SrLaAuSeS2 in Cmcm by ML-r2SCAN+rVV10 => conduction-band effective mass 0.56 m_e